a-ZrO2–Al3Ta interface; ML-r2SCAN meta-GGA (remark: a learned potential made the glass; this method failed a lab check); effective work function: 3.67 eV
a-ZrO2–crystalline MoTi interface; ML-r2SCAN meta-GGA (remark: a learned potential made the glass; this method failed a lab check); effective work function: 3.68 eV
a-ZrO2–TiHf interface, interfacial oxygen 4.5 nm⁻²; ML-r2SCAN meta-GGA (remark: a learned potential made the glass; this method failed a lab check); effective work function: 3.57 eV
CoRu on amorphous SiO2; ML-r2SCAN meta-GGA (remark: a learned potential made the glass; this method failed a lab check); effective work function: 4.39 eV
a-SiO2–AlBe interface; ML-r2SCAN meta-GGA (remark: a learned potential made the glass; this method failed a lab check); effective work function: 3.84 eV
a-ZrO2–largely disordered Ca3Pt interface, interfacial oxygen 2 nm⁻²; ML-r2SCAN meta-GGA (remark: a learned potential made the glass; this method failed a lab check); effective work function: 3.47 eV
a-Al2O3–InSi3 interface; ML-r2SCAN meta-GGA (remark: a learned potential made the glass; this method failed a lab check); effective work function: 4.12 eV
InPt on amorphous ZrO2; ML-r2SCAN meta-GGA (remark: a learned potential made the glass; this method failed a lab check); effective work function: 4.19 eV
MoOs on amorphous ZrO2; ML-r2SCAN meta-GGA (remark: a learned potential made the glass; this method failed a lab check); effective work function: 4.18 eV
Ru3Al on amorphous ZrO2; ML-r2SCAN meta-GGA (remark: a learned potential made the glass; this method failed a lab check); effective work function: 4.30 eV
a-HfSiO4–largely disordered Hf3Pt interface, interfacial oxygen 2 nm⁻²; ML-r2SCAN meta-GGA (remark: a learned potential made the glass; this method failed a lab check); effective work function: 3.90 eV
a-HfO2–AlSc interface; ML-r2SCAN meta-GGA (remark: a learned potential made the glass; this method failed a lab check); effective work function: 3.39 eV
a-SiO2–largely disordered Cd interface; ML-r2SCAN meta-GGA (remark: a learned potential made the glass; this method failed a lab check); effective work function: 3.90 eV
a-HfO2–crystalline IrNi interface, interfacial oxygen 4.5 nm⁻²; ML-r2SCAN meta-GGA (remark: a learned potential made the glass; this method failed a lab check); effective work function: 5.45 eV
Ni3Pb on amorphous Al2O3 with 7 O/nm² between them; ML-r2SCAN meta-GGA (remark: a learned potential made the glass; this method failed a lab check); effective work function: 5.27 eV
a-Al2O3–crystalline TcNi interface, interfacial oxygen 2 nm⁻²; ML-r2SCAN meta-GGA (remark: a learned potential made the glass; this method failed a lab check); effective work function: 4.89 eV
crystalline Mo3Zn on amorphous HfO2 with 2 O/nm² between them; ML-r2SCAN meta-GGA (remark: a learned potential made the glass; this method failed a lab check); effective work function: 4.21 eV
TlV on amorphous SiO2; ML-r2SCAN meta-GGA (remark: a learned potential made the glass; this method failed a lab check); effective work function: 3.87 eV
a-Al2O3–Pt3Os interface, interfacial oxygen 2 nm⁻²; ML-r2SCAN meta-GGA (remark: a learned potential made the glass; this method failed a lab check); effective work function: 5.51 eV
ScSi on amorphous ZrO2; ML-r2SCAN meta-GGA (remark: a learned potential made the glass; this method failed a lab check); effective work function: 3.67 eV
largely disordered CdTc on amorphous Al2O3; ML-r2SCAN meta-GGA (remark: a learned potential made the glass; this method failed a lab check); effective work function: 4.02 eV
a-HfSiO4–crystalline VWC2 interface; ML-r2SCAN meta-GGA (remark: a learned potential made the glass; this method failed a lab check); effective work function: 4.64 eV
a-SiO2–V3W interface; ML-r2SCAN meta-GGA (remark: a learned potential made the glass; this method failed a lab check); effective work function: 3.97 eV
PdZr on amorphous HfO2; ML-r2SCAN meta-GGA (remark: a learned potential made the glass; this method failed a lab check); effective work function: 3.62 eV